Surrogate-model predictions

Q: What does ML-estimated r2SCAN+rVV10 give for a Li(110)/ZrO2-terminated cubic perovskite-type BaZrO3(001) stack (remark: this method failed a lab check: a work of adhesion's change between two substrates)?
A: The interfacial work of separation is 1.06 J m⁻².

Q: What does ML-estimated r2SCAN+rVV10 give for RuAl(111) [Pm-3m] deposited on Ag5SbS4(110) [Cmc21] (remark: this method failed a lab check: work of separation)?
A: The interfacial work of separation is 3.1 J m⁻².

Q: What does ML-estimated r2SCAN+rVV10 give for Pm-3n Cr3Si(111) on I-42d AgGaTe2(103) (remark: this method failed a lab check: work of separation)?
A: The interfacial work of separation is 2.5 J m⁻².

Task: estimate the ML-estimated r2SCAN+rVV10 result for Cmcm YSi(001) on Im-3m W(110).
Answer: interfacial work of separation 3.08 J m⁻²

Q: What does ML-estimated r2SCAN+rVV10 give for a La(001)/M′-fergusonite-type YTaO4(−111) stack (remark: this method failed a lab check: a work of adhesion's change between two substrates)?
A: The interfacial work of separation is 1.26 J m⁻².

Task: estimate the ML-estimated r2SCAN+rVV10 result for Pm-3m SmRh(110) on P2/c YTaO4(001) (remark: this method failed a lab check: work of separation).
Answer: interfacial work of separation 1.64 J m⁻²

Task: estimate the ML-estimated r2SCAN+rVV10 result for MoB2(10-14) [R-3m] deposited on LaMg3(100) [Fm-3m].
Answer: interfacial work of separation 2.55 J m⁻²

Task: estimate the ML-estimated r2SCAN+rVV10 result for MoSi2(101) [I4/mmm] deposited on Ge2As2Te5(0001) [P-3m1] (remark: this method failed a lab check: work of separation).
Answer: interfacial work of separation 1.08 J m⁻²

Task: estimate the ML-estimated r2SCAN+rVV10 result for Cmcm ZrGe2(010) on Pnnm In4Se3(010) (remark: this method failed a lab check: work of separation).
Answer: interfacial work of separation 0.75 J m⁻²

Task: estimate the ML-estimated r2SCAN+rVV10 result for P6/mmm HfB2(10-11) on R-3m CuRhO2(01-12) (remark: this method failed a lab check: work of separation).
Answer: interfacial work of separation 3.09 J m⁻²

Task: estimate the ML-estimated r2SCAN+rVV10 result for Cu3Au(100) [Pm-3m] deposited on InGaP2(001) [P-4m2] [zincblende (100)] (remark: this method failed a lab check: work of separation).
Answer: interfacial work of separation 2.1 J m⁻²

Q: What does ML-estimated r2SCAN+rVV10 give for Cmcm Hf3AlN(001) on Pm-3m YZn(111)?
A: The interfacial work of separation is 2.7 J m⁻².